Mn2CaBaP2 (P-3m1) by ML-r2SCAN => plasma frequency ωp 1.63 eV
Yb-124 (Cu4YbBa2O8) by ML-r2SCAN => plasma frequency ωp 2.18 eV